These calculated values have been blurred a little, so none is exact.

With exchange and correlation described by approximate HSE06 hybrid DFT, the segregation energy (from the interior of Al0.5Ga0.5As) for S in place of As at the interface of Al0.5Ga0.5As on GaAs(001) (1.56×10¹⁴ per cm²) is about 0.03 eV.
For ferroelectric orthorhombic HfO2(100) covered by RuGe(100), the valence offset (film less substrate) at the approximate r2SCAN+rVV10 with HSE06 band edges level of theory is about 3.31 eV.
Estimated shift of the electron barrier for a-Pt0.50Si0.50/Si (contact sample 4, dopant: Sb_Si, plane 2, site 1, NN: 4 Si) (approximate HSE06 + SOC): -0.4 eV.
The approximate r2SCAN meta-GGA functional places the vacancy formation energy for Ru migration by the vacancy mechanism in Rh (Fm-3m, fcc, on Rh's site, paired with a vacancy of Rh) at 2.34 eV.
The approximate HSE06 hybrid DFT value of the metastable transition level above valence band (0/-1) for a lanthanum–nitrogen defect pair (LaZr–NO) in ordered Hf0.5Zr0.5O2 (Pc, No. 7, alloy in an ordered configuration) is about 2.3 eV.
Evaluating the shift of the band offsets (Al0.25Ga0.75N less GaN) for B in place of Al or Ga at the interface of Al0.25Ga0.75N on GaN(0001) (2.85×10¹⁴ per cm²) with approximate r2SCAN meta-GGA gives -0.02 eV.
The predicted binding energy (positive if they attract) (between neutral defects) for a lithium–hydrogen defect pair (Li_Mg–H_i) in B1 MgO, using approximate HSE06 hybrid DFT, is about 6.2 eV.
Estimated migration barrier (along [0 1 0]) for S migration by the interstitial mechanism in Al2O3 (C2/m, θ-phase, charge 0) (approximate r2SCAN meta-GGA): 0.19 eV.
Based on approximate HSE06 hybrid DFT, the shift of the band offsets (In0.25Ga0.75N less GaN) for zinc substituted for gallium or indium at the interface between In0.25Ga0.75N and the GaN(0001) substrate (2.85×10¹⁴ atoms/cm²) is estimated at about 0.12 eV.
Applied to LaZn/ZnO(0001) (remark: this method failed its lab check), approximate r2SCAN with HSE06 band edges gives the electron barrier as -0.9 eV.
Applied to a nitrogen–nitrogen defect pair (NGe–NGe) in alpha-Ge, approximate HSE06 hybrid DFT gives the binding energy (positive if they attract) (Fermi level at the valence band's top) as 1.57 eV.
For a system consisting of a calcium–gallium defect pair (CaAl–GaAl) in wurtzite AlN (P6_3mc, No. 186), the approximate r2SCAN meta-GGA transition level above valence band (0/-1) is about 0.69 eV.
When the AgMn/amorphous HfO2 interface (remark: a learned potential made the glass) is treated with approximate r2SCAN meta-GGA, the unrelaxed work of separation is 0.2 J/m².
The value we adopt for the approximate r2SCAN meta-GGA metastable transition level above valence band (-1/-2) of a calcium–scandium defect pair (CaZr–ScZr) in monoclinic ZrO2 (P2_1/c, No. 14) (remark: the host may rearrange around Ca_Zr–Sc_Zr(-1)) is about 1.40 eV.
If approximate r2SCAN meta-GGA is used for substitutional Se on the P site at the In0.5Al0.5P/In0.5Ga0.5P(001) interface (1.55×10¹⁴ atoms/cm²), the resulting segregation energy (from the interior of In0.5Al0.5P) is 0.0 eV.
The approximate r2SCAN meta-GGA data give the binding energy (positive if they attract) (B_Ga(0) + Mg_Ga(-1) → B_Ga–Mg_Ga(-1)) for a boron–magnesium defect pair (BGa–MgGa) in wurtzite GaN as -0.28 eV.
